Predictions of a model fitted to DFT for real and hypothetical materials (not simulated directly):

[ML-r2SCAN] MgSc2O4 in Fd-3m, no. 227: birefringence = 0.006
[ML-DD-r2SCANH] RbLi3SiO4 in I4/m, no. 87: excess of the least direct gap over the band gap by DD-r2SCANH = 0.146 eV
[ML-r2SCAN] GaCu5Ni2Sb4 in Imm2, no. 44: width of hyperbolic range = 0.000 eV
[ML-r2SCAN+rVV10] CsTiTe2 in R-3m, no. 166: states at Fermi level = 0.303 per eV per atom
[ML-HSE06 + SOC] interface of GaSb with Al0.5625Ga0.4375As0.8125Sb0.1875 (substrate: GaAs(001)): predicted first layer's gap = 0.463 eV
[ML-r2SCAN] FrCsBeH4 in C2, no. 5: total infrared intensity = 8823 km/mol
[ML-r2SCAN] LiBrF4 in I4/mcm, no. 140: strongest infrared line = 408 cm-1
[ML-r2SCAN] La2Ga15Ge2Rh2CN12 in C2/m, no. 12: states at the Fermi level = 0.094 per eV per atom